Estimates, from a fitted model

For each compound: ML-estimated energy gap [electron volts]; ML-estimated thermal conductivity [W/(cm K)]
SrC0.99Cu0.01O3 5.6 0.0137
La2CoPdO6 0.78 0.0292
Eu2BeGe2Se6O 1.9 0.0113
Sn0.97Ge0.03Se 0.9 0.0130
KCaAs 1.3 0.0229
Na0.94K0.06NH2 3.6 0.0331
AlCdPS 2.7 0.082
CsGe4.4Si0.6BO12 5.2 0.0229